The following values are all machine-learning estimates of the named functional's results, rather than calculations or measurements. Some random noise has been added.

For a single N interstitial at the interface of LaSe on Si(111) (remark: an idealized interface), ML-r2SCAN gives the bulk-to-interface segregation energy as -2.9 eV.
The segregation energy per dopant atom obtained with ML-r2SCAN for WNi4 (relaxed from COD 1523560) on Si(111) with an interstitial Ag atom at the interface (remark: an idealized interface) is -1.86 eV.
Here the interface segregation energy for interstitial Hf at the interface between ScRu (relaxed from COD 1523180) and Si(111) (remark: an idealized interface) is given by ML-r2SCAN as about -3.01 eV.
The ML-r2SCAN result for the interfacial segregation energy of S at an interstitial site at the interface between Ru (hcp) and SiGe(001) (remark: an idealized interface) is about -3.3 eV.
Note that the ML-r2SCAN bulk-to-interface transfer energy (dopant energy at the best interface site minus that in the semiconductor) for Bi on Ge(001) with B on the Ge sublattice at the interface (remark: an idealized interface) is about -0.3 eV.
[ML-r2SCAN] The dopant segregation energy for substitutional C sitting between the PtIn2 film and the Si(111) surface (remark: an idealized interface) is -0.65 eV.
In the case of an extra F atom between lattice sites located at the Si(110)/V3Ge (relaxed from COD 1538974) boundary (remark: an idealized interface), the bulk-to-interface transfer energy (dopant energy at the best interface site minus that in the semiconductor) from ML-r2SCAN is -1.0 eV.
According to ML-r2SCAN, the dopant segregation energy for As on a host lattice site at the ScB2/Si(001) interface (remark: an idealized interface) equals about -0.92 eV.
